Q: What does ML-r²SCAN+rVV10 shifted to the HSE06 gap give for LiMg7Te7Cl (P-4)?
A: The refractive index at 589 nm (along c) is 2.30.